Surrogate-model predictions

* magnesium oxide (MgO) (space group Fm-3m), Cu–Hf complex (Cu(i)–Hf(Mg)): ML-predicted HSE06 (remark: shallow levels aren't counted) E(+3/+1) - E_VBM 4.6 eV
* monoclinic hafnium oxide, Mn–Lu complex (Mn(Hf)–Lu(Hf)): estimated HSE06 pair binding energy (isolated defects minus complex) for (Lu(Hf)-Mn(Hf))⁻¹ formed from Lu(Hf)⁻¹ + Mn(Hf)⁰ 0.13 eV
* c-indium oxide, Y–Sn complex (Y(In)–Sn(In)): ML-predicted HSE06 pair binding energy (isolated defects minus complex) for Fermi level in the middle of the gap 0.02 eV
* h-boron nitride (space group P63/mmc), H–Sr complex (H(i)–Sr(B)): surrogate HSE06 pair binding energy (isolated defects minus complex) for (Sr(B)-H(i))⁻² formed from Sr(B)⁻¹ + H(i)⁻¹ 0.39 eV
* fluorite calcium fluoride, N–Sn complex (N(i)–Sn(Ca)): ML-predicted HSE06 (remark: shallow levels aren't counted) E(-2/-3) - E_VBM 8.85 eV
* wurtzite zinc oxide (space group P63mc), N–Sn complex (N(i)–Sn(Zn)): ML-estimated HSE06 pair binding energy (isolated defects minus complex) for neutral pair from neutral constituents 2.03 eV
* monoclinic zirconia, Sr–Sn complex (Sr(Zr)–Sn(Zr)): surrogate HSE06 pair binding energy (isolated defects minus complex) for (Sn(Zr)-Sr(Zr))⁺¹ formed from Sn(Zr)⁺¹ + Sr(Zr)⁰ 0.6 eV
* beta-silicon nitride (space group P63/m), Zr–P complex (Zr(Si)–P(Si)): surrogate HSE06 (remark: shallow levels aren't counted) E(-1/-2) - E_VBM 4.73 eV
* zinc-blende GaAs (space group F-43m), La on Ga's site next to Se on As's site: ML-HSE06 pair binding energy (isolated defects minus complex) for neutral pair from neutral constituents 0.22 eV
* HZO (HfZrO4) (space group Pc), Zn–Zn complex (Zn(Zr)–Zn(Hf)), atomically ordered alloy: ML-estimated HSE06 (remark: shallow levels aren't counted) E(-1/-2) - E_VBM 1.27 eV
* C (space group Fd-3m), Ag on C's site next to Al on C's site: estimated HSE06 pair binding energy (isolated defects minus complex) for neutral pair from neutral constituents 4.58 eV
* 4H-silicon carbide, vacancy-assisted diffusion of substitutional Au on Si sites, charge state -1: ML-HSE06 migration barrier 4.59 eV
* rutile germanium dioxide, Zn–Si complex (Zn(Ge)–Si(Ge)): surrogate HSE06 pair binding energy (isolated defects minus complex) for Fermi level in the middle of the gap 0.15 eV
* θ-alumina, Te diffusing interstitially, charge state +2: ML-r²SCAN migration barrier 0.83 eV
* diamond-cubic silicon, vacancy-assisted diffusion of substitutional Fe on Si sites, charge state -2: ML-predicted HSE06 migration barrier 1.58 eV
* wurtzite beryllium oxide, vacancy–Hf complex (V(Be)–Hf(Be)): ML-HSE06 (remark: shallow levels aren't counted) E_CBM - E(0/-1) 1.78 eV